ML estimates for materials that may not exist:

When the (0001) face of SrPdSn intermetallic (P-62m) is calculated with ML-DFT-PBEsol, the surface energy is 0.9 J/m².